Calculated results with some random noise added

{"formula": "C", "sg": "Fd-3m", "case": "Be on C's site next to interstitial H", "xc": "approximate hybrid DFT (HSE06)", "pairing energy (> 0 is attractive) for Be_C^- + H_i^+ -> (Be_C-H_i)^0 [eV]": 3.42}
{"formula": "wurtzite GaN", "sg": "P63mc", "case": "Be on Ga's site next to Sc on Ga's site", "xc": "approximate hybrid DFT (HSE06)", "pairing energy (> 0 is attractive) for Be_Ga^0 + Sc_Ga^0 -> (Be_Ga-Sc_Ga)^0 [eV]": 0.16}
{"formula": "monoclinic ZrO2", "sg": "P21/c", "case": "C on O's site next to N on O's site", "xc": "approximate hybrid DFT (HSE06)", "remark": "a level of C_O–N_O may be missing", "pairing energy (> 0 is attractive) for neutral defects [eV]": 3.45}
{"formula": "4H-SiC", "sg": "P63mc", "case": "B_Si-Cl_C complex", "xc": "approximate hybrid DFT (HSE06)", "pairing energy (> 0 is attractive) for B_Si^- + Cl_C^3+ -> (B_Si-Cl_C)^2+ [eV]": 3.04}
{"formula": "theta-Al2O3", "case": "Ga_Al-V_O complex", "xc": "approximate hybrid DFT (HSE06)", "pairing energy (> 0 is attractive) for neutral defects [eV]": 1.11}
{"formula": "c-In2O3", "case": "Zn_In-Zr_In complex", "xc": "approximate hybrid DFT (HSE06)", "pairing energy (> 0 is attractive) for Zn_In^- + Zr_In^+ -> (Zn_In-Zr_In)^0 [eV]": 0.65}
{"formula": "monoclinic hafnium zirconium oxide (HfZrO4)", "sg": "Pc", "case": "Al_Hf-Al_Zr complex, ordered mixed crystal", "xc": "approximate hybrid DFT (HSE06)", "remark": "the host may rearrange around Al_Hf–Al_Zr(0); the host may rearrange around Al_Hf(+1); the host may rearrange around Al_Zr(+1)", "pairing energy (> 0 is attractive) for Fermi level at the host's own trapped hole's level [eV]": 0.85}
{"formula": "zinc blende BN", "case": "Mg_B-H_i complex", "xc": "approximate hybrid DFT (HSE06)", "pairing energy (> 0 is attractive) for Fermi energy at the conduction band edge [eV]": 0.02}
{"formula": "monoclinic indium gallium zinc oxide (InGaZnO4)", "sg": "P2/m", "case": "Sn_In-O_i complex, ordered mixed crystal", "xc": "approximate hybrid DFT (HSE06)", "pairing energy (> 0 is attractive) for neutral defects [eV]": -0.13}
{"formula": "α-quartz SiO2", "sg": "P3221", "case": "Al on Si's site next to S on O's site", "xc": "approximate hybrid DFT (HSE06)", "pairing energy (> 0 is attractive) for Fermi energy at mid-gap [eV]": 0.41}
{"formula": "zinc blende ZnS", "case": "Al_Zn-V_S complex", "xc": "approximate hybrid DFT (HSE06)", "pairing energy (> 0 is attractive) for neutral defects [eV]": 0.85}
{"formula": "tetragonal SnO", "case": "Ga_Sn-K_Sn complex", "xc": "approximate hybrid DFT (HSE06)", "pairing energy (> 0 is attractive) for neutral defects [eV]": 0.74}
{"formula": "diamond-cubic Ge", "sg": "Fd-3m", "case": "F_i-H_i complex", "xc": "approximate hybrid DFT (HSE06)", "pairing energy (> 0 is attractive) for F_i^- + H_i^+ -> (F_i-H_i)^0 [eV]": 1.16}
{"formula": "bixbyite Y2O3", "case": "F_O-H_i complex", "xc": "approximate hybrid DFT (HSE06)", "pairing energy (> 0 is attractive) for Fermi level at the host's own trapped hole's level [eV]": -0.07}
{"formula": "monoclinic HfO2", "sg": "P21/c", "case": "Ba_Hf-Ca_Hf complex", "xc": "approximate hybrid DFT (HSE06)", "remark": "the host may rearrange around Ba_Hf–Ca_Hf(+1); a lower state of Ba_Hf–Ca_Hf(+1) may be missing; the host may rearrange around Ba_Hf(+1); a lower state of Ba_Hf(+1) may be missing; the host may rearrange around Ca_Hf(0)", "pairing energy (> 0 is attractive) for Ba_Hf^+ + Ca_Hf^0 -> (Ba_Hf-Ca_Hf)^+ [eV]": 1.54}
{"formula": "zinc-blende GaAs", "sg": "F-43m", "case": "Ga on As's site next to Ga on As's site", "xc": "approximate hybrid DFT (HSE06)", "pairing energy (> 0 is attractive) for Ga_As^- + Ga_As^- -> (Ga_As-Ga_As)^2- [eV]": 0.63}